Throughout this document, values are a machine-learned model's estimates of what the named functional would produce, not calculations or measurements. Some random noise has been added.

System: a vacancy of Be next to interstitial Ni in wurtzite BeO (P63mc); functional: estimated hybrid DFT (HSE06); E<sub>b</sub> (positive if bound) for neutral pair from neutral constituents: 10.9 eV.
With exchange and correlation described by estimated DFT (r2SCAN), the segregation energy per dopant atom for an interstitial Mn atom located at the Ge(001)/ZrGe<sub>2</sub> (C49) boundary (remark: an idealized interface) is -3.3 eV.
Checked the estimated hybrid DFT (HSE06) total binding energy (neutral cluster relative to all its separate neutral parts, positive if bound) for a complex of one vacancy and one Mg and three Sn on adjoining lattice sites in diamond cubic Si (#227) and got 4.3 eV.
Within estimated DFT (r2SCAN), the interface segregation energy (referenced to the dopant inside the semiconductor, negative if the best interface site attracts it) for the Cr interstitial at the interface that Si(111) forms with ScNi<sub>2</sub>Ga (remark: an idealized interface) comes to about -1.87 eV.
